Surrogate-model predictions

When a complex of a vanadium interstitial defect and a nickel interstitial defect in silicon-I is calculated with ML-estimated HSE06 hybrid DFT, the E_bind for neutral defects (positive = bound) is 0.42 eV. When a nearest-neighbor K_i–H_i pair in θ-aluminum oxide is calculated with surrogate HSE06 hybrid DFT, the E_bind for H_i^+ + K_i^+ -> (H_i–K_i)^2+ (positive = bound) is -0.35 eV.